Approximate values from a learned model for real and hypothetical materials (not first-principles results)

With ML-r2SCAN, we obtain for AgGaTeS4 (I-4) an ε(0) of 15.5.

With ML-r2SCAN, we obtain for a neutral O vacancy in Ce2SrBaO6 (P2_1/m) (O-rich growth conditions) a defect formation enthalpy ΔHf of 5.05 eV.

With ML-r2SCAN, we obtain for amorphous Si46Ta35Y14Al5 oxide (remark: a learned potential made the glass) a formation energy of -3.05 eV atom⁻¹.

With ML-r2SCAN+U, we obtain for Sc2LiO4 (P2/m) a me* of 2.22 m_e.

With ML-r2SCAN+rVV10 with HSE06 band edges, we obtain for Cr (110) on top of MgCO3 (10−14) a barrier height ΦBn of 2.33 eV.

Calculations on Nb6Sc3Si3C2 (I-4) with ML-r2SCAN yield a predicted bandgap energy of 0.00 eV.

With ML-r2SCAN, we obtain for the (110) facet of PdSc3N4 (C2/m) a r²SCAN ΔE_ads(O) of 0.59 eV.

With ML-r2SCAN, we obtain for the (210) surface of MgBeSi (F-43m) a surface energy σ of 1.01 J/m^2.